Approximate values from a learned model for materials that may not exist (not first-principles results).

Formula  Space group  Theory  Result
Ti6Ga5Ni  C2/m  ML-r2SCAN  reflectance (550 nm) 48.6 %
orthorhombic In<sub>4</sub>BiO<sub>2</sub>  Cmcm  ML-r2SCAN  isochoric specific heat at 298 K 0.234 J/(g K)
CuMg30NiO32  P4/mmm  ML-r²SCAN+U shifted to the HSE06 gap  refractive index at long wavelengths 1.68
hexagonal CdCo<sub>3</sub>As<sub>3</sub>Se  P6<sub>3</sub>mc  ML-r2SCAN  Young's modulus 133 GPa